Sr$_{8}$Pd$_{23}$MnO$_{32}$ (Imm2); ML-r2SCAN meta-GGA; energy of formation -1.34 eV/atom
Ti4Ge2N3 (P63/mmc); ML-r2SCAN meta-GGA; energy of formation -1.35 eV/atom
Y$_{6}$Sc$_{4}$Mn$_{8}$In$_{5}$Co$_{12}$Ge$_{15}$ (P2/m); ML-r2SCAN meta-GGA; energy of formation -0.47 eV/atom
Ca6SbIO12 (R-3); ML-r2SCAN+rVV10; energy of formation -2.55 eV/atom
CaTb2NiO5 (Immm); ML-r2SCAN+U; energy of formation -3.12 eV/atom
Ag2SnSrSe3S (Pc); ML-r2SCAN meta-GGA; energy of formation -0.83 eV/atom
CsMnZn$_{3}$ (Pm$\bar{3}$m); ML-r2SCAN meta-GGA; energy of formation 0.09 eV/atom
FeHf2O3 (P-1); ML-r2SCAN meta-GGA; energy of formation -2.63 eV/atom
LaMgPd (P2221); ML-r2SCAN+rVV10; energy of formation -0.63 eV/atom
Rb2AgP (Cmcm); ML-r2SCAN meta-GGA; energy of formation -0.40 eV/atom
Sr$_{2}$Al$_{3}$GePd$_{6}$Au$_{10}$ (Amm2); ML-r2SCAN meta-GGA; energy of formation -0.52 eV/atom
Sr$_{2}$Fe$_{4}$Sn$_{12}$Pd$_{9}$ (Pmm2); ML-r2SCAN meta-GGA; energy of formation -0.35 eV/atom
Ti6NbAgS7 (I4/mmm); ML-r2SCAN meta-GGA; energy of formation -1.32 eV/atom
Y$_{2}$ZrO$_{5}$ (Cmcm); ML-r2SCAN+rVV10; energy of formation -3.83 eV/atom
PdCuAsO (P4/nmm); ML-r2SCAN meta-GGA; energy of formation -0.43 eV/atom
Sr$_{4}$NiFeO$_{8}$ (Cmmm); ML-r2SCAN meta-GGA; energy of formation -2.33 eV/atom
Zr$_{10}$Sc$_{3}$Al$_{5}$Ge$_{2}$ (P$\bar{3}$); ML-r2SCAN meta-GGA; energy of formation -0.48 eV/atom
Pt$_{3}$GaGe$_{5}$ (Pmn2$_{1}$); ML-r2SCAN meta-GGA; energy of formation -0.37 eV/atom
CuCa$_{3}$Hg$_{5}$P$_{5}$S (P3m1); ML-HSEsol; energy of formation -0.58 eV/atom
Na$_{3}$LiTa$_{8}$O$_{22}$ (P$\bar{1}$); ML-r2SCANh; energy of formation -3.01 eV/atom
AgY$_{3}$Ni$_{6}$ (Cmc2$_{1}$); ML-r2SCAN meta-GGA; energy of formation -0.28 eV/atom
LaMgNiGa$_{2}$ (Imm2); ML-r2SCAN meta-GGA; energy of formation -0.50 eV/atom
CoNiP$_{6}$ (C2/m); ML-r2SCAN meta-GGA; energy of formation -0.38 eV/atom
Ba$_{2}$La$_{2}$O$_{5}$ (Pnma); ML-HSE06 hybrid DFT; energy of formation -3.06 eV/atom